This document contains no calculations or measurements, only machine-learned estimates of what each named method would give. Some random noise has been added.

Modelling a nearest-neighbor Cl_N–Li_B pair in h-boron nitride (No. 194) with ML-predicted HSE06, one finds that the binding energy (positive if they attract) (between neutral defects) is 8.38 eV.
The entry for the B_i–As_O complex in rutile O2Ti records the ML-predicted HSE06 E_bind (> 0 is attractive) for neutral defects as 0.7 eV.
The value we adopt for the ML-predicted HSE06 pair binding energy for neutral defects (energy released on pairing) of the (S_O + Fe_i) complex in α-tin(II) oxide (P4/nmm) is about 0.35 eV.
ML-predicted HSE06 predicts the binding energy (positive if they attract) (between neutral defects) for a Zr(Ti)-Ru(Ti) pair in anatase titanium dioxide to be about 0.33 eV.
[ML-predicted HSE06] The binding energy (positive if they attract) (between neutral defects) for Bi on Ce's site next to interstitial H in ceria (CeO2) (Fm-3m) is about 1.4 eV.
The ML-predicted HSE06 functional places the E_b (> 0 is attractive) for neutral pair from neutral constituents for the Co_{Cu}–S_{i} center in cuprite Cu2O at about 2.3 eV.
